formula; method; remark; result
Hg0.375Zn0.625S/In0.75Al0.1875Ga0.0625As heterostructure, strained to In0.375Al0.625As (001); ML-HSE06 + spin-orbit coupling; this method failed a lab check; band offset CBM(In0.75Al0.1875Ga0.0625As) − CBM(Hg0.375Zn0.625S) 0.11 eV
Hg0.625Mg0.375S/In0.3125Al0.6875As0.6875P0.3125 heterostructure, strained to GaAs (001); ML-HSE06 + spin-orbit coupling; this method failed a lab check; band offset CBM(In0.3125Al0.6875As0.6875P0.3125) − CBM(Hg0.625Mg0.375S) 1.11 eV